Rough figures, taken from calculations and perturbed at random

| crystal | space group | case | functional | remark | result |
|---|---|---|---|---|---|
| ZnSe | F-43m | Sn migration by the vacancy mechanism, zinc-blende, on Zn's site, paired with a vacancy of Zn, charge 0 | approximate DFT-r2SCAN | - | migration barrier for 3D diffusion 1.52 eV |
| sapphire (aluminum oxide) | - | Mg–H complex (Mg_{Al}–H_{i}) | approximate DFT-HSE06 | - | association energy for neutral pair from neutral constituents (isolated defects minus complex) 5.6 eV |
| ZrSiO4 | I41/amd | N on O's site next to Y on Zr's site | approximate DFT-HSE06 | the host may rearrange around N_O–Y_Zr(+1) | Ec − ε(+/0) 4.76 eV |
| diamond cubic Si | Fd-3m | Ga on Si's site next to Pt on Si's site | approximate DFT-HSE06 | - | ε(0/−) − Ev 0.89 eV |
| 4H-silicon carbide | P63mc | P–N complex (P_{Si}–N_{i}) | approximate DFT-HSE06 | N_i can rearrange into a lower defect | association energy for Fermi energy at mid-gap (isolated defects minus complex) 0.5 eV |
| boron nitride (BN) | F-43m | Pd_{i} diffusion, zinc-blende, net charge 0 | approximate DFT-r2SCAN | - | migration barrier for 3D diffusion 2.5 eV |
| zinc sulphide (ZnS) | F-43m | migration of the Si_{Zn}–V_{Zn} pair, zinc-blende, net charge 0 | approximate DFT-HSE06 | - | migration barrier for 3D diffusion 1.93 eV |
| monoclinic hafnia | - | Ba–Y complex (Ba_{Hf}–Y_{Hf}) | approximate DFT-HSE06 | Ba_Hf–Y_Hf(0) has rearranged away from the named sites; the host may rearrange around Ba_Hf–Y_Hf(0); the host may rearrange around Ba_Hf(+1); a lower state of Ba_Hf(+1) may be missing | association energy for Ba_{Hf}^• + Y_{Hf}′ ⇌ (Ba_{Hf}–Y_{Hf})^× (isolated defects minus complex) 0.77 eV |
| zinc(II) oxide (ZnO) | P63mc | Fe_{i} diffusion, wurtzite, doubly positive, unpaired electrons: 4 | approximate DFT-r2SCAN | - | barrier to migration along the (0 0 1) plane 0.87 eV |
| wurtzite beryllia | - | vacancy–vacancy complex (V_{Be}–V_{Be}) | approximate DFT-HSE06 | v_Be–v_Be can rearrange into a lower defect | ε(0/−) − Ev 1.95 eV |
| aluminum nitride (AlN) | P63mc | migration of the B_{Al}–V_{Al} pair, wurtzite, triply negative | approximate DFT-r2SCAN | - | barrier to migration along the (0 0 1) plane 1.75 eV |
| yttrium oxyfluoride (YOF) | R-3m | N_{i} diffusion, rhombohedral, triply negative | approximate DFT-r2SCAN | In r2SCAN a form with the displaced host atom further from the guest, or the host further rearranged, lies up to 0.5 eV below the lowest compact form; In r2SCAN the search met a form with two or more host atoms on other elements' sites, 1.3 eV under the path's top | barrier to migration along the (0 0 1) plane 2.76 eV |